Estimated by a model fitted to DFT

Compound & System & Theory & Result \\
\hline
cubic diamond (C) & interstitial F atom with a single Si atom replacing C as its nearest neighbour & ML-predicted HSE06 & binding energy for all-neutral constituents 0.55 eV \\
tetragonal ZrO2 & Mn in interstitial configuration with charge +4 & ML-predicted r2SCAN & energy barrier for diffusion (excluding formation) 2.09 eV \\